W5N6 in P63/mcm by ML-r2SCAN → vibrational Helmholtz free energy at 298 K 55 meV atom⁻¹
Ag2CdSiSe4 in I-42m by ML-r2SCAN+rVV10 → vibrational Helmholtz free energy at 298 K -47 meV atom⁻¹